Approximate values from a learned model for known or invented materials (not first-principles results):

formula; space group; functional; lattice contribution to the static dielectric constant
SrZrIrO6; P312; ML-r²SCAN and HSE06; 14.1